## Co<sub>2</sub>FeAl (space group No. 225)
ML-r2SCAN results
average linear thermal expansion coefficient at 300 K: 9.0 ×10⁻⁶ K⁻¹

## Ca9In3Ag6Ge3C2 (space group P-1)
ML-r²SCAN, quasi-harmonic to first order results
α<sub>V</sub>/3 at 300 K (r2SCAN): 16.2 ×10⁻⁶ K⁻¹